Hf₂CSe(0001) surface (P6₃/mmc) by ML-RPBE → energy of hydrogen adsorption with the revised Perdew–Burke–Ernzerhof (RPBE) functional -1.07 eV
Nb₃Mo in contact with a-HfO₂ by ML-r²SCAN (remark: a learned potential made the glass; this method failed a lab check) → WF_eff 3.76 eV
Ba0.5Ca0.5Hf0.25Sn0.75O3/LaScO3 on KNbO3(001) by an ML model of a dielectric-dependent hybrid + SOC (remark: this method failed a lab check) → hole barrier from Ba₀.₅Ca₀.₅Hf₀.₂₅Sn₀.₇₅O₃ into LaScO₃ -0.80 eV
V₂ZrBaO₈ (C2/m) by ML-r²SCAN+U (remark: without LO-TO splitting) → highest Γ-point phonon frequency 974 cm⁻¹